Formula	Space group	Case	Method	Remark	Result
CaAl4O7	C2/c	interstitial H, in the growth that favours it most	ML-r2SCAN with HSE06 band edges	further charges may be stable	defect formation energy with EF halfway between the VBM and CBM 1.16 eV
BaSnO3	Pm-3m	Ni on Sn's site, in the growth that favours it most	ML-r2SCAN with HSE06 band edges	further charges may be stable	defect formation energy with EF halfway between the VBM and CBM 1.41 eV
InAl4P5	Imm2, orthorhombic	vacant Al site (Va_Al), in the growth that favours it most	ML-r2SCAN with HSE06 band edges	further charges may be stable	defect formation energy with EF halfway between the VBM and CBM 3.42 eV
Ag2MgSnTeSe3	P63/mmc, hexagonal	H in an interstitial position (H_i)	an ML model of the study of a defect (r2SCAN+rVV10, against HSE06's band edges)	further charges may be stable	E_form (mid-gap Fermi level, growth conditions favoring the defect) 1.33 eV
Cd4Te2SeS	I-42m	interstitial H	an ML model of the study of a defect (r2SCAN+rVV10, against HSE06's band edges)	further charges may be stable	E_form (mid-gap Fermi level, growth conditions favoring the defect) 1.34 eV
MgBPO5	P3221, trigonal	substitutional Be on the B site (Be_B), in the growth that favours it most	ML-r2SCAN with HSE06 band edges	further charges may be stable	defect formation energy with EF halfway between the VBM and CBM -0.66 eV
Sr4N6O19	P-1, triclinic	native Sr interstitial (Sr_i), in the growth that favours it most	ML-r2SCAN with HSE06 band edges	further charges may be stable	defect formation energy with EF halfway between the VBM and CBM 3.53 eV
SrYScO4	Pnma, orthorhombic	H in an interstitial position (H_i)	an ML model of the study of a defect (r2SCAN, against HSE06's band edges, with one trapped carrier's self-interaction removed)	further charges may be stable	E_form (mid-gap Fermi level, growth conditions favoring the defect) 0.88 eV
NdKS2	P21/c	K on Nd's site, in the growth that favours it most	ML-r2SCAN with HSE06 band edges	further charges may be stable	defect formation energy with EF halfway between the VBM and CBM 0.59 eV
Zn2NF (zinc nitride fluoride)	I41/amd, tetragonal	native F interstitial (F_i), in the growth that favours it most	ML-r2SCAN with HSE06 band edges	further charges may be stable	defect formation energy with EF halfway between the VBM and CBM 1.92 eV
Cu2HgSiTe2Se2	C2, monoclinic	C in an interstitial position (C_i)	an ML model of the study of a defect (r2SCAN+rVV10, against HSE06's band edges)	further charges may be stable	E_form (mid-gap Fermi level, growth conditions favoring the defect) 3.92 eV
HgZnS2	P-4m2, tetragonal	substitutional F on the S site (F_S), in the growth that favours it most	ML-r2SCAN with HSE06 band edges	further charges may be stable	defect formation energy with EF halfway between the VBM and CBM 0.62 eV
Sr2CrN3	P-1, triclinic	substitutional Ge on the N site (Ge_N), in the growth that favours it most	ML-r2SCAN with HSE06 band edges	further charges may be stable	defect formation energy with EF halfway between the VBM and CBM 2.55 eV
Sr2CaAs2	Ibam, orthorhombic	substitutional Ge on the As site (Ge_As), in the growth that favours it most	ML-r2SCAN with HSE06 band edges	further charges may be stable	defect formation energy with EF halfway between the VBM and CBM 0.74 eV
Cs4Zn4HgTe4Se3S4	P-1, triclinic	vacant Se site (Va_Se), in the growth that favours it most	ML-r2SCAN+rVV10 with HSE06 band edges	further charges may be stable	defect formation energy with EF halfway between the VBM and CBM 0.62 eV
InGaS3	Cmc21	Pd on In's site, in the growth that favours it most	ML-r2SCAN+rVV10 with HSE06 band edges	further charges may be stable	defect formation energy with EF halfway between the VBM and CBM 1.09 eV
Cu2ZnSiS4 (copper zinc silicon sulfide)	Pc, monoclinic	H in an interstitial position (H_i)	an ML model of the study of a defect (r2SCAN, against HSE06's band edges)	further charges may be stable	E_form (mid-gap Fermi level, growth conditions favoring the defect) 1.93 eV
RaGeO3	Amm2, orthorhombic	Pd in an interstitial position (Pd_i)	an ML model of the study of a defect (r2SCAN, against HSE06's band edges)	further charges may be stable	E_form (mid-gap Fermi level, growth conditions favoring the defect) 2.28 eV
Ba3Te2O9	P63/mmc	Bi on Te's site, in the growth that favours it most	ML-r2SCAN with HSE06 band edges	further charges may be stable	defect formation energy with EF halfway between the VBM and CBM 2.03 eV
cubic zirconium oxysulfide	-	substitutional Al on the Zr site (Al_Zr), in the growth that favours it most	ML-r2SCAN with HSE06 band edges	further charges may be stable	defect formation energy with EF halfway between the VBM and CBM 1.99 eV
Ti2GeO5	Pnma, orthorhombic	native Ti interstitial (Ti_i), in the growth that favours it most	ML-r2SCAN with HSE06 band edges	further charges may be stable	defect formation energy with EF halfway between the VBM and CBM 3.11 eV
Ba3Mg10Rh2N10	P-3m1, trigonal	vacant N site (Va_N), in the growth that favours it most	ML-r2SCAN with HSE06 band edges	further charges may be stable	defect formation energy with EF halfway between the VBM and CBM 0.96 eV
SiS2 (silicon disulfide)	P-3m1, trigonal	H in an interstitial position (H_i), in the growth that favours it most	ML-r2SCAN+rVV10 with HSE06 band edges	further charges may be stable	defect formation energy with EF halfway between the VBM and CBM 1.00 eV
ScSe2	C2/m, monoclinic	H in an interstitial position (H_i)	an ML model of the study of a defect (r2SCAN, against HSE06's band edges)	further charges may be stable	E_form (mid-gap Fermi level, growth conditions favoring the defect) 1.35 eV
ThCr2Si2-type BaZn2P2	-	vacant P site (Va_P), in the growth that favours it most	ML-r2SCAN with HSE06 band edges	further charges may be stable	defect formation energy with EF halfway between the VBM and CBM 0.92 eV
LuTaO4 (lutetium tantalate)	P2/c, monoclinic	Al in an interstitial position (Al_i)	an ML model of the study of a defect (r2SCAN, against HSE06's band edges)	further charges may be stable	E_form (mid-gap Fermi level, growth conditions favoring the defect) -0.01 eV
Cu2ZnMo2O8	P21/c	Cu vacancy, in the growth that favours it most	ML-r2SCAN with HSE06 band edges	further charges may be stable	defect formation energy with EF halfway between the VBM and CBM 0.00 eV
BaAg2Te2	Pnma, orthorhombic	H in an interstitial position (H_i)	an ML model of the study of a defect (r2SCAN, against HSE06's band edges)	further charges may be stable	E_form (mid-gap Fermi level, growth conditions favoring the defect) 1.78 eV
paralstonite barium calcium carbonate	-	H in an interstitial position (H_i), in the growth that favours it most	ML-r2SCAN with HSE06 band edges	further charges may be stable	defect formation energy with EF halfway between the VBM and CBM 1.86 eV
ZnF2	P42/mnm	Sc on Zn's site, in the growth that favours it most	ML-r2SCAN with HSE06 band edges	further charges may be stable	defect formation energy with EF halfway between the VBM and CBM -1.26 eV
Li2TiN2	P42/nmc, tetragonal	substitutional Ag on the Ti site (Ag_Ti)	an ML model of the study of a defect (r2SCAN, against HSE06's band edges, with one trapped carrier's self-interaction removed)	further charges may be stable	E_form (mid-gap Fermi level, growth conditions favoring the defect) 4.23 eV
alpha-Li2ZnGeS4	-	vacant Ge site (Va_Ge), in the growth that favours it most	ML-r2SCAN with HSE06 band edges	further charges may be stable	defect formation energy with EF halfway between the VBM and CBM 2.57 eV